Within ML-r2SCAN, Ga in contact with ZnO(000-1) is found to have an interfacial energy σ of 0.23 J m⁻².
Within ML-r2SCAN, TaPd₂ in contact with AlAs(001) is found to have an interfacial energy σ of 0.72 J m⁻².
Within ML-r2SCAN, ScPd on O-terminated diamond(111) is found to have an interfacial energy σ of -6.64 J m⁻².
Within ML-r2SCAN, TaMoN in contact with Si(001), with As segregated at the interface is found to have an interfacial energy σ of 0.62 J m⁻².
Within ML-r2SCAN, ZrNi₂Si₂ in contact with Ge(001) is found to have an interfacial energy σ of 1.16 J m⁻².
Nb3Os on ZnTe(001) was studied in ML-r2SCAN, where its interfacial energy σ equals 1.08 J m⁻².
TaB in contact with InP(110) was studied in ML-r2SCAN, where its interfacial energy σ equals 1.72 J m⁻².
ScAg₄ in contact with ZnSe(001) was studied in ML-r2SCAN, where its interfacial energy σ equals -0.13 J m⁻².
MnSi in contact with c-BN(001) was studied in ML-r2SCAN, where its interfacial energy σ equals 4.60 J m⁻².
Within ML-r2SCAN, Tl in contact with Ga₂AsSb(001) is found to have an interfacial energy σ of 0.54 J m⁻².
TaRu on 6H-SiC(000-1) was studied in ML-r2SCAN, where its interfacial energy σ equals 1.21 J m⁻².
Within ML-r2SCAN, ErGa3 on InGaP2(001) is found to have an interfacial energy σ of 0.00 J m⁻².
Within ML-r2SCAN, LaTe in contact with AlN(0001) is found to have an interfacial energy σ of 1.67 J m⁻².
Within ML-r2SCAN, HfGa3 on AlN(0001) is found to have an interfacial energy σ of 1.84 J m⁻².
Au₅Sn in contact with AlAs(001) was studied in ML-r2SCAN, where its interfacial energy σ equals 0.31 J m⁻².
NbAu₂ in contact with AlN(0001) was studied in ML-r2SCAN, where its interfacial energy σ equals 1.99 J m⁻².
Within ML-r2SCAN, WB in contact with InP(001) is found to have an interfacial energy σ of 1.66 J m⁻².
MgIn in contact with In₂AsP(110) was studied in ML-r2SCAN, where its interfacial energy σ equals 0.20 J m⁻².
Within ML-r2SCAN, YSn₃ in contact with InGaAs₂(001) is found to have an interfacial energy σ of -0.06 J m⁻².
Within ML-r2SCAN, TiPt₃ in contact with 6H-SiC(0001) is found to have an interfacial energy σ of 0.95 J m⁻².
Within ML-r2SCAN, RhGa in contact with InAs(110) is found to have an interfacial energy σ of 0.90 J m⁻².
Within ML-r2SCAN, Pt₂Sn₃ in contact with In₂AsP(001) is found to have an interfacial energy σ of 0.74 J m⁻².
PdBi₂ in contact with CdS(0001) was studied in ML-r2SCAN, where its interfacial energy σ equals 0.45 J m⁻².
Within ML-r2SCAN, HfIr₃ in contact with 6H-SiC(000-1) is found to have an interfacial energy σ of 1.33 J m⁻².
Within ML-r2SCAN, Y₅Si₃ in contact with InGaAs₂(110) is found to have an interfacial energy σ of -1.12 J m⁻².
FeAl in contact with InGaP₂(001) was studied in ML-r2SCAN, where its interfacial energy σ equals 0.69 J m⁻².
Ca₃Au in contact with Ge(111) was studied in ML-r2SCAN, where its interfacial energy σ equals -0.62 J m⁻².
HfMo₂ in contact with Ga₂AsSb(110) was studied in ML-r2SCAN, where its interfacial energy σ equals 0.50 J m⁻².
Within ML-r2SCAN, ScCo in contact with 4H-SiC(000-1) is found to have an interfacial energy σ of 1.52 J m⁻².
RhGa in contact with diamond(001) was studied in ML-r2SCAN, where its interfacial energy σ equals 4.22 J m⁻².
Within ML-r2SCAN, PtSi in contact with GaN(0001) is found to have an interfacial energy σ of 1.01 J m⁻².
PdAs₂ in contact with AlN(000-1) was studied in ML-r2SCAN, where its interfacial energy σ equals 2.25 J m⁻².